A fitted model's guesses for known or invented materials (not first-principles results):

Mg-Rh compound Mg5Rh2 [C2/c]
functional: ML-DFT (r2SCAN)
plasma energy: 4.03 eV

ordered Rb0.5K0.5MgBi [P4mm], Bi-site vacancy (VBi)
functional: ML-r²SCAN+rVV10 with HSE06 band edges
remark: further charges may be stable
(0/+1) charge transition level above the VBM: 0.87 eV

CdAg2SiPoS3 [Cm]
functional: ML-DFT (r2SCAN)
r2SCAN-BTE orientationally averaged lattice thermal conductivity at room temperature in the isotopically pure limit: 0.56 W m⁻¹ K⁻¹

Pnma GdAlO3(001) on P-4m2 AlInP2(112) [zincblende (110)]
functional: ML-r²SCAN+rVV10
remark: this method failed a lab check
interfacial work of separation: 1.66 J/m^2

potassium lead hafnium oxide K2Pb2HfO5 [C2/m]
functional: ML-r²SCANh
estimated band gap: 3.07 eV

YTlSeS [C2]
functional: ML-r²SCAN+rVV10
formation energy from the elements: -1.63 eV/atom

ZrIr3 on a β-Ga2O3(001) substrate
functional: ML-r²SCAN with HSE06 band edges
remark: this method failed a lab check
n-type barrier height: 0.26 eV

potassium bismuth telluride KBiTe2 [P6_3/mmc]
functional: ML-r²SCAN+rVV10
formation energy from the elements: -0.73 eV/atom

amorphous Hf0.63B0.31Al0.06O0.591N0.816
functional: ML-r²SCAN+rVV10
remark: a learned potential made the glass
energy of formation from the elements: -2.23 eV/atom

ordered CaSn0.5Ge0.5O3 [R3]
functional: ML-DFT (r2SCAN)
formation energy from the elements: -2.45 eV/atom

C10H13ClN2O4 [P21]
functional: ML-r²SCAN+rVV10
estimated band gap: 3.17 eV

Mg-Pd-In compound MgPd14In [P4/mmm]
functional: ML-DFT (r2SCAN)
shear modulus G: 47.9 GPa

HfSiO4(101) deposited on hexagonal MoS2(0001)
functional: ML-r²SCAN+rVV10 with HSE06 band edges
VBM of HfSiO4 relative to MoS2: -1.17 eV

Lu4Zr2Se5O5 [P-1]
functional: ML-DFT (r2SCAN)
conduction-band effective mass: 0.99 m₀

BaSnO3/PbZr0.25Ti0.75O3 on BiSc0.25In0.75O3(001)
functional: an ML model of a dielectric-dependent hybrid + spin-orbit coupling
remark: this method failed a lab check
CBM of PbZr0.25Ti0.75O3 relative to BaSnO3: 0.59 eV

TiAl(101) on YOF(0001) (rhombohedral oxyfluoride structure)
functional: ML-r²SCAN+rVV10
remark: this method failed a lab check
interfacial work of separation: 0.54 J/m^2